The following values are all machine-learning estimates of the named functional's results, rather than calculations or measurements. Some random noise has been added.

Turning to substitutional Te next to the Cr interstitial (Te_{Si}–Cr_{i}) in silicon-I, the ML-estimated HSE Eb for neutral pair from neutral constituents (positive means attraction) amounts to 0.4 eV.
Going by ML-estimated r²SCAN, the segregation energy (best interface site versus semiconductor bulk, negative values favour pile-up) for an interstitial Au atom in the interfacial region of BaGe6/Si(100) (remark: an idealized interface) should be -3.02 eV.
For a single Mo interstitial at the boundary between Si(100) and a film of NbNi3 (remark: an idealized interface), the ML-estimated r²SCAN solute segregation energy (energy with the dopant at its preferred interface site less that with it in the semiconductor) is about -2.1 eV.
With ML-estimated HSE, the E_bind for neutral defects (positive means attraction) for As on S's site next to Sn on Mo's site in 2H-MoS2 (P63/mmc) is 0.1 eV.
Evaluating the relaxed separation work (lower of the values for leaving the impurity on the film or on the substrate) for the interface between Sn(100) and V-ended V2AlC(0001) (211 MAX type) containing 12.2 atoms of N per square nanometre (remark: this method has passed no lab check, and failed one on pairs that react) with ML-estimated r2SCAN+rVV10 gives 1.63 J/m^2.
Within ML-estimated r²SCAN, the segregation energy (best interface site versus semiconductor bulk, negative values favour pile-up) for Te on a host lattice site where Au2Ga meets Si(110) (remark: an idealized interface) comes to -2.0 eV.
